Crystal, Theory, Remark, CBM of the second layer relative to the first layer [eV]
"K0.5Na0.5Ta0.5Nb0.5O3/SrZr0.75Sn0.25O3 interface, pseudomorphic on PbSnO3(001)", an ML model of a dielectric-dependent hybrid+SOC, this method failed a lab check, 2.48
"β-Al1.5Ga0.5O3/β-Al0.75In0.5Ga0.75O3 interface, pseudomorphic on β-Ga2O3(001)", an ML model of a dielectric-dependent hybrid+SOC, this method failed a lab check, -1.21